Estimated by a model fitted to DFT

Zr3O(10-11) (R-3c) on a MoC(10-10) (P-6m2) substrate / ML-predicted r2SCAN+rVV10 / work of separation: 4.5 J m⁻²
Fm-3m Pd(111) on R3m NiS(02-21) / ML-predicted r2SCAN+rVV10 / work of separation: 2.5 J m⁻²